Surrogate-model predictions for real and hypothetical materials.

When the (01-15) face of Hf2Zr2Bi4PN (R3m) is calculated with ML-r2SCAN, the r²SCAN adsorption energy of NH2 is -1.2 eV.

We ran ML-r2SCAN on the (10-1) face of CuAl (P-1) and found that its WF is 4.4 eV.

We ran ML-r2SCAN on Ca2Nb4ZnY3 (P2) and found that its plasma frequency ω_p is 2.1 eV.

We ran ML-r²SCAN+rVV10, from the Fermi surface on MnTeSe4 (P2/m) and found that its average plasma frequency ω_p is 1.7 eV.

When Ba0.5Sr0.5ZrO3/Sr0.5Pb0.5SnO3 on BaSnO3(001) is calculated with an ML model of a dielectric-dependent hybrid + spin-orbit coupling (remark: this method failed a lab check), the conduction band lineup (Sr0.5Pb0.5SnO3 measured from Ba0.5Sr0.5ZrO3) is -1.6 eV.

When ZrPd3 on O-terminated diamond(001) is calculated with ML-r2SCAN, the areal energy density of the interface is -2.3 J/m2.

We ran ML-r²SCAN+U on CoSnF6·6H2O (P-1) and found that its estimated electronic band gap is 3.6 eV.

When a dilute Pt solute in Nb is calculated with ML-r2SCAN, the solution enthalpy referenced to the pure solute element is -1.9 eV.

When kononovite (NaMg(SO4)F) is calculated with ML-r2SCAN, the shear modulus G is 39 GPa.

When a Nb4N5 contact to ZnO(000-1) is calculated with ML-r2SCAN, the areal energy density of the interface is -0.6 J/m2.

We ran ML-r²SCAN+rVV10 with HSE06 band edges on TiAl(101) on Nb2O5(100) (B-type pentoxide structure) and found that its E_c − E_F at the interface is 0.3 eV.

We ran ML-DD-RSH-CAM on a F-on-Te substitution in La2O2Te (I4/mmm) (remark: further charges may be stable) and found that its (+/0) thermodynamic transition level above the valence band edge is 2.7 eV.